Predictions of a model fitted to DFT for possibly hypothetical materials (not simulated directly):

We ran ML-r2SCAN+rVV10 on an isolated Ba solute atom in Bi (C2/m) and found that its heat of solution from its element is -1.8 eV.

We ran ML-r2SCAN on a dilute Cu solute in Ti (P6/mmm) and found that its heat of solution from its element is 0.4 eV.

We ran ML-r2SCAN on an isolated Zn solute atom in bcc Mo and found that its heat of solution from its element is 0.5 eV.

We ran ML-r2SCAN on a dilute Ag solute in Cr (Im-3m) and found that its heat of solution from its element is 1.9 eV.